formula	symmetry	system	functional	remark	result
ordered Bi2Mo4.5W1.5S15	Pca2_1	-	ML-HSE06, on the structure from r²SCAN+rVV10	-	high-frequency dielectric constant (HSE06) 10.8
NaIn2AsSe2	I-4m2	-	ML-r²SCAN+rVV10	-	average electron effective mass 0.111 m_0
La3B3SbAuO12	P-1	-	ML-PBEsol+U	-	high-frequency dielectric constant 4.11
(001)-oriented IrRh3Ga2 surface	I-42d	-	ML-r²SCAN	-	electron work function 4.60 eV
amorphous Zr0.9Ga0.1O1.95 on SiGe	-	-	ML-r²SCAN with hybrid band edges	a learned potential made the glass; this method failed a lab check	conduction band step from the semiconductor to the insulator 1.50 eV
amorphous Ni61La39 oxide	-	-	ML-r²SCAN+rVV10	a learned potential made the glass	formation energy relative to the pure elements -2.48 eV atom⁻¹
Fd-3m MgAl2O4(111) on P42/nmc ZnH2(001)	-	-	ML-r²SCAN+rVV10 with HSE06 band edges	-	valence band step from the substrate to the film -0.88 eV
Sc4Ti3SnO14	R-3m	neutral oxygen vacancy, O-rich chemical potentials	ML-r²SCAN+rVV10	-	formation enthalpy 3.99 eV
NiB contact on InAs(100)	-	-	ML-r²SCAN	-	interfacial energy 0.98 J/m²
(100)-oriented Mn3CoY4 surface	P4/mmm	-	ML-r²SCAN	-	electron work function 3.15 eV
Ba2GeTe2Se2	P2_1/m	sodium incorporated on the barium sublattice, in the growth environment that most promotes this defect	ML-r²SCAN+rVV10 with HSE06 band edges	further charges may be stable	formation energy for E_F in the middle of the band gap 0.19 eV
LiSr2Mg2AlN4	P2_1/m	-	ML-QSGW	-	estimated band gap 4.25 eV
LiSr5LaMg5O12	P2_1	-	ML-r²SCAN	-	K_0 98 GPa
amorphous Zr67B18P15 oxide	-	-	ML-r²SCAN+rVV10	a learned potential made the glass	formation energy relative to the pure elements -3.29 eV atom⁻¹
P4/mmm CoPt(001) on Fd-3m MgRh2O4(100)	-	-	ML-r²SCAN+rVV10 with HSE06 band edges	this method failed a lab check	n-type Schottky barrier height 1.80 eV
Pb3P4O13	P1	-	ML-r²SCAN	-	estimated band gap 4.60 eV
ordered Mg0.125Cd0.875S	F-43m	magnesium vacancy, in the growth environment that most promotes this defect	ML-r²SCAN+rVV10 with HSE06 band edges	further charges may be stable	formation energy for E_F in the middle of the band gap 2.14 eV
(105)-oriented BiCu2AsSe4 surface	Pmn2_1	-	ML-r²SCAN+D4	-	surface energy 0.31 J/m²
Sc4Rh5Ga	P4/mmm	neutral gallium vacancy, Ga-rich chemical potentials	ML-r²SCAN	-	formation enthalpy 2.16 eV
monolayer Bi2Te3 in contact with Pd(111)	-	-	ML-r²SCAN+rVV10 with HSE06 band edges	this method failed a lab check	n-type Schottky barrier height -0.41 eV
Cu3(OH)2F4	P2_1/c	-	ML-r²SCAN	-	high-frequency dielectric constant 3.17
non-crystalline ZrSiON (20.1 at.% Zr, 20.1 at.% Si, 19.2 at.% O and 40.7 at.% N)	-	-	ML-r²SCAN	a learned potential made the glass	DC dielectric constant 18.1
amorphous SiO2/HfO2 with a mixed-oxide dipole layer (75% Po, 25% Dy)	-	-	ML-r²SCAN	a learned potential made the glass; this method failed a lab check; the HfO2 is largely crystalline	threshold voltage shift ΔV_th -0.785 V
Cu3PSe3S	Cm	-	ML-r²SCAN	-	average electron effective mass 0.29 m_0
K6OCl3	R-3c	-	ML-r²SCAN+rVV10	-	K_0 15.7 GPa
Ga2GeO4F2	Pnma	oxygen vacancy	ML-DD-RSH-CAM	further charges may be stable	transition level ε(+/0) measured from the VBM 4.40 eV
(12-38)-oriented MnFe6Co surface	R-3m	-	ML-r²SCAN	-	surface energy 2.53 J/m²
amorphous Si48Y37Al9Sc6 oxide	-	-	ML-HSE06	a learned potential made the glass	estimated gap with tail states 5.74 eV
amorphous Ti0.3Zr0.7O2/monolayer MoSe2	-	-	ML-r²SCAN with hybrid band edges	a learned potential made the glass; this method failed a lab check	conduction band step from the semiconductor to the insulator 0.91 eV
non-crystalline Ge–Te–S (30 at.% Ge, 57 at.% Te and 13 at.% S)	-	-	ML-r²SCAN+rVV10	a learned potential made the glass	density (d) 5.00 g/cm^3
amorphous Zr44Hf41Sc15 oxide	-	-	ML-r²SCAN+rVV10	a learned potential made the glass	elastic modulus (E) 143 GPa
β-Al1.5In0.25Ga0.25O3–β-Ga0.75Al1.25O3 heterointerface, (001) orientation, at the in-plane lattice constant of β-Al0.5Ga1.5O3	-	-	an ML model of a dielectric-dependent hybrid + spin-orbit coupling	this method failed a lab check	conduction band step from the first layer to the second layer 0.25 eV